Rough figures, taken from calculations and perturbed at random

- monoclinic HfO2 in P21/c, Mg substituting for Hf neighboring F substituting for O (Mg(Hf)–F(O)): approximate HSE06 (remark: the host may rearrange around F_O–Mg_Hf(+1)) transition level (+/-) below E_c 4.58 eV